Machine-learning estimates, not calculations

Task: estimate the ML-estimated r²SCAN+rVV10 result for Pnma BaCu2Se2(101) on P-421m BaS3(100).
Answer: ideal work of separation 1.1 J m⁻²

Task: estimate the ML-estimated r²SCAN+rVV10 result for I4/mmm Hf3Te2(001) on P4/mbm RbAlF4(001) (remark: this method failed a lab check: work of separation).
Answer: ideal work of separation 0.1 J m⁻²